Estimated by a model fitted to DFT

| crystal | method | remark | work of separation [J/m²] |
|---|---|---|---|
| P63/mmc Os(10-11)/F-43m BAs(110) interface | estimated r2SCAN+rVV10 | this method failed a lab check: work of separation | 3.45 |